crystal; symmetry; case; theory; remark; result
AlZn2LiS4; I-42m; (102) slab; ML-r2SCAN; -; valence band maximum below the vacuum level 6.30 eV
orthorhombic bismuth chromite; -; 300 K; ML-r2SCAN+U; -; isotopically pure lattice thermal conductivity 2.52 W/(m K)
NbYN2; Pnma; -; ML-r2SCAN; -; G 138 GPa
gallium orthovanadate (GaVO4); Cmcm; (011) slab; ML-r2SCAN+rVV10; -; valence band maximum below the vacuum level 8.27 eV
Pd8BiCu7ZnZr7; Pc; -; ML-r2SCAN; -; ΔEf -0.49 eV per atom
Cs4K4FeCoTe6; P1; neutral Te vacancy, Te-rich; ML-r2SCAN+rVV10; -; formation energy 3.04 eV
Pt3Ir2Cu9; P2/m; -; ML-r2SCAN; -; Drude plasma frequency 4.35 eV
In0.25Al0.3125Ga0.4375As0.6875Sb0.3125–GaP heterointerface, coherently strained to (001)-oriented In0.75Ga0.25P; -; -; ML-HSE06 + SOC; this method failed a lab check; electron barrier from In0.25Al0.3125Ga0.4375As0.6875Sb0.3125 into GaP -0.18 eV
single-layer HfS2 in contact with Pt3Sn(111); -; -; ML-r2SCAN+rVV10; -; work per unit area to rigidly separate the interface 0.82 J/m²
KTaO3–Ba0.5Ca0.5Sn0.75Ge0.25O3 heterointerface, coherently strained to (001)-oriented SrTiO3; -; -; an ML model of a dielectric-dependent hybrid + SOC; this method failed a lab check; electron barrier from KTaO3 into Ba0.5Ca0.5Sn0.75Ge0.25O3 -0.02 eV
film of tetragonal HfSiS(001) on monoclinic Cu2SiSe3(010); -; -; ML-r2SCAN+rVV10 with HSE06 band edges; this method failed a lab check; Ec − EF at the interface 0.68 eV
InNiBaO4; Pnma; Ni_In + In_Ni antisite pair, charge: 0; ML-r2SCAN+U; -; energy cost of swapping two nearby atoms 1.08 eV
rhombohedral Al2O3(0001)/rhombohedral TlErS2(0001); -; -; ML-r2SCAN+rVV10 with HSE06 band edges; 4f levels left out; hole barrier from Al2O3 into TlErS2 -3.22 eV
RhScGe3; Cm; -; ML-r2SCAN; -; bulk modulus 109 GPa
La(111) on Hf-ended SrHfO3(101) (orthorhombic perovskite structure); -; -; ML-r2SCAN+rVV10; this method failed a lab check; interfacial cleavage energy 1.65 J/m²
YBS3O12; C2/c; magnesium substituting for yttrium; ML-HSE06; further charges may be stable; acceptor level (-/0) above Ev 0.93 eV